Machine-learning estimates, not calculations

## NdMg$_2$(110) (Fd-3m)/CsCuO(100) (Cmcm) interface
ML-estimated r2SCAN+rVV10 results
remark: this method failed a lab check: work of separation
W$_{sep}$: 1 J m-2